# Approximate values from a learned model for known or invented materials

[ML-r2SCAN+rVV10] Ge₃SiTe₅ (I4/mcm, No. 140): rigidity modulus = 17.6 GPa
[ML-r2SCAN+rVV10] Bi₃LaSe₂Y₆ (P3̄m1, No. 164): rigidity modulus = 36.0 GPa